Estimates, from a fitted model

ML-estimated highest phonon frequency [cm⁻¹]
CsSe₃, 259
Cs₂AgGdCl₆ (Fm-3m), 275
Yb₃RhC₄, 1017
Ti₃Zn₂.₄Mg₀.₆C, 629
LiZn₂Se₂S₂, 407
Sr3Nb4FeBi6O23, 841
Ir₀.₉₂Ru₀.₀₈C, 872
AlInSe3, 413
KB₁₅, 1204
F, 1108
TaInNi₂O₆, 763
CdFe₂Se₄ (Fd-3m), 264
NaAg3(IrO3)2, 668
In5Te18O28 (P21/c), 661
MnCu2Pd3S8, 401
HgRh2Se4 (Fd-3m), 258